{"formula": "junction between PbZr0.5Hf0.5O3 and PbTiO3, (001) orientation, at the in-plane lattice constant of KNbO3", "xc": "an ML model of a dielectric-dependent hybrid+SOC", "remark": "this method failed a lab check", "conduction band step from the first layer to the second layer [eV]": -0.41}
{"formula": "junction between SrZrO3 and SrSnO3, (001) orientation, at the in-plane lattice constant of CaTiO3", "xc": "an ML model of a dielectric-dependent hybrid+SOC", "remark": "this method failed a lab check", "conduction band step from the first layer to the second layer [eV]": -1.36}
{"formula": "Ba0.5Sr0.5Sn0.5Ge0.5O3/Ba0.5Sr0.5TiO3 on SrTiO3(001)", "xc": "an ML model of a dielectric-dependent hybrid+SOC", "remark": "this method failed a lab check", "conduction band step from the first layer to the second layer [eV]": 1.05}
{"formula": "NaTa0.25Sb0.75O3/PbTi0.75Ge0.25O3 on CaTi0.75Ge0.25O3(001)", "xc": "an ML model of a dielectric-dependent hybrid+SOC", "remark": "this method failed a lab check", "conduction band step from the first layer to the second layer [eV]": -0.28}
{"formula": "LaScO3/BaSnO3 on GdScO3(001)", "xc": "an ML model of a dielectric-dependent hybrid+SOC", "remark": "this method failed a lab check", "conduction band step from the first layer to the second layer [eV]": -3.31}
{"formula": "junction between β-AlIn0.25Ga0.75O3 and β-Al0.5In0.25Ga1.25O3, (010) orientation, at the in-plane lattice constant of β-In0.25Ga1.75O3", "xc": "an ML model of a dielectric-dependent hybrid+SOC", "remark": "this method failed a lab check", "conduction band step from the first layer to the second layer [eV]": -0.37}
{"formula": "junction between SrZrO3 and KTa0.5Nb0.5O3, (001) orientation, at the in-plane lattice constant of LaLuO3", "xc": "an ML model of a dielectric-dependent hybrid+SOC", "remark": "this method failed a lab check", "conduction band step from the first layer to the second layer [eV]": -2.28}
{"formula": "SrHf0.75Ti0.25O3/BaSnO3 on Ca0.5Pb0.5SnO3(001)", "xc": "an ML model of a dielectric-dependent hybrid+SOC", "remark": "this method failed a lab check", "conduction band step from the first layer to the second layer [eV]": -1.71}